Machine-learning estimates, not calculations

formula & space group & system & method & migration barrier [eV] \\
\hline
cubic germanium & Fd-3m & vacancy-mediated tungsten diffusion on the germanium sublattice, diamond-cubic, neutral & estimated r2SCAN meta-GGA & 1.68 \\
Cu2O & Pn-3m & Br migration by the interstitial mechanism, cuprite, charge +1 & surrogate HSE06 hybrid DFT & 0.49 \\
cubic YAG & Ia-3d & migration of the germanium interstitial, garnet, neutral & ML-estimated r2SCAN meta-GGA & 0.58 \\
TiO2 & P42/mnm & vanadium migration by the interstitial mechanism, rutile, charge +2 & ML-estimated r2SCAN meta-GGA & 1.54 \\
cubic yttrium oxide & Ia-3 & migration of the boron interstitial, bixbyite, +3 charge state & estimated r2SCAN meta-GGA & 2.04 \\